Properties predicted by machine learning for known or invented materials:

compound; space group; case; theory; remark; result
film of orthorhombic BaTiO3(100) on hexagonal PbI2(0001) [4H polytype]; -; -; ML-r2SCAN+rVV10; this method failed a lab check; ideal work of separation 0.30 J/m2
monoclinic NbMnO3F; P2_1/m; -; ML-r2SCAN+U and HSE06; -; electronic part of the relative permittivity (ε_el) 3.76
hexagonal Ti15Sc3Ge19N; P6_3/mcm; neutral missing Ti atom, μ_Ti at the Ti-rich limit; ML-DFT-r2SCAN; -; defect formation energy 2.13 eV
cubic GaY; Pm-3m; -; ML-DFT-r2SCAN; -; direction-averaged coefficient of linear thermal expansion (CLTE) at 300 K 14.9 ppm/°C